* amorphous Ta₂O₅-Al₂O₃-SiO₂-TiO₂ (molar ratio 38.2:24.4:21.1:16.3): an ML model of a learned potential density 5.0 g/cm³
* amorphous Ge₅₃S₄₇: an ML model of a learned potential density 3.7 g/cm³
* amorphous As15Ga3S82: an ML model of a learned potential density 2.4 g/cm³
* amorphous Si₀.₆₅Al₀.₃₅O₁.₃₃N₀.₃₃: an ML model of a learned potential density 2.6 g/cm³
* amorphous Mg50As23Al17Ta10 oxide: an ML model of a learned potential density 4.0 g/cm³
* amorphous Si₀.₇₆Al₀.₂₄O₁.₃₇N₀.₃₄: an ML model of a learned potential density 2.5 g/cm³
* amorphous Te₄₇Si₂₅As₁₆S₁₂: an ML model of a learned potential density 4.1 g/cm³
* amorphous Sb67Ta33 oxide: an ML model of a learned potential density 5.2 g/cm³
* amorphous Al42La36Si22 oxide: an ML model of a learned potential density 4.2 g/cm³
* amorphous S₇₁Ga₁₆As₁₃: an ML model of a learned potential density 2.8 g/cm³
* amorphous Si₀.₅₈Al₀.₄₂O₀.₉N₀.₆: an ML model of a learned potential density 2.8 g/cm³
* amorphous Te₆₇Al₁₈Ga₁₅: an ML model of a learned potential density 5.0 g/cm³
* amorphous As₃₈Se₃₄Te₂₁Sb₇: an ML model of a learned potential density 4.8 g/cm³
* amorphous Si55S45 oxide: an ML model of a learned potential density 2.5 g/cm³
* amorphous Se₄₆As₃₈Sb₁₆: an ML model of a learned potential density 4.6 g/cm³
* amorphous Si₀.₇₂Al₀.₂₄Y₀.₀₄O₁.₆₂N₀.₁₆: an ML model of a learned potential density 2.5 g/cm³
* amorphous Se₅₇Sb₄₃: an ML model of a learned potential density 5.2 g/cm³
* amorphous Ta₀.₅₂Si₀.₄₁Sc₀.₀₇O₂.₀₃N₀.₁₃: an ML model of a learned potential density 4.9 g/cm³
* amorphous Se₅₇Ge₂₈As₁₅: an ML model of a learned potential density 4.2 g/cm³
* amorphous MgO/Al₂O₃-doped SiO₂ (13.4 mol% MgO and 3.1 mol% Al₂O₃): an ML model of a learned potential density 2.3 g/cm³
* amorphous Si₀.₆₈Al₀.₁₆Ta₀.₁₂Mg₀.₀₄O₁.₂₉N₀.₄₃: an ML model of a learned potential density 3.3 g/cm³
* amorphous As₄₉O₃₉Se₁₂: an ML model of a learned potential density 3.9 g/cm³
* amorphous As₅₈Te₄₂: an ML model of a learned potential density 5.2 g/cm³
* amorphous S₃₀Ge₂₇As₂₃Sb₁₃Se₇: an ML model of a learned potential density 4.2 g/cm³
* amorphous Te₈₇Ga₇Sb₄Ge₂: an ML model of a learned potential density 5.7 g/cm³
* amorphous SrO-GeO₂-Al₂O₃-TiO₂ (molar ratio 42.3:41.3:5.8:10.6): an ML model of a learned potential density 4.0 g/cm³
* amorphous Se₇₂Ge₂₃Sb₅: an ML model of a learned potential density 4.1 g/cm³
* amorphous Al81S19 oxynitride with 33% N: an ML model of a learned potential density 3.1 g/cm³
* amorphous Al₂O₃-SiO₂-La₂O₃ (molar ratio 27.7:54:18.2): an ML model of a learned potential density 3.6 g/cm³
* amorphous SiO₂-Ta₂O₅-Al₂O₃ (molar ratio 62.1:26.2:11.7): an ML model of a learned potential density 4.1 g/cm³
* amorphous La55Ga39Ta6 oxide: an ML model of a learned potential density 5.7 g/cm³
* amorphous Te₅₆S₂₃Ge₁₄Se₇: an ML model of a learned potential density 4.7 g/cm³